Calculated results with some random noise added

zinc-blende AlAs, interstitially diffusing Hf in charge state +1, unpaired electrons: 3 | approximate r2SCAN (remark: If the spin changes on the way, to 1 unpaired electrons, the barrier in r2SCAN could be as low as 1.39 eV) | migration barrier (in all three dimensions): 1.77 eV
BN (space group P63/mmc), interstitial As atoms in the +1 charge state, hexagonal, unpaired electrons: 2 | approximate HSE06 | hopping barrier for long-range diffusion (within the (0 0 1) plane): 0.18 eV
4H-SiC, diffusing K interstitials carrying total charge +1 | approximate r2SCAN (remark: r2SCAN's barrier changed by -0.42 eV from the smaller supercell to the larger, so it may not be converged in the cell's size; At the highest saddle the closed shell isn't the lowest electronic state) | energy barrier for diffusion (excluding formation) (within the (0 0 1) plane): 2.35 eV
ZrO2, Zr-site La with an adjacent Zr vacancy carrying total charge -5, tetragonal | approximate r2SCAN (remark: r2SCAN's barrier changed by -3.96 eV from the smaller supercell to the larger, so it may not be converged in the cell's size; With this defect the whole of the smaller supercell can distort from the tetragonal structure, and fall in r2SCAN by 1.0 eV; The lowest form's or the saddle's largest moves, in the smaller cell and then in HSE06, add up to over 0.8 Å, so HSE06's value is less sure) | long-range migration barrier (in all three dimensions): 3.35 eV
rutile GeO2, interstitial K atoms in the +1 charge state | approximate r2SCAN | long-range migration barrier (along [0 0 1]): 0.41 eV